# Learned estimates of DFT results (not calculations)

With ML-r2SCAN, we obtain for Mg5Pd6In (Immm) an absorption of a small sphere in water (700 to 1350 nm) of 2.60 μm²/μm³.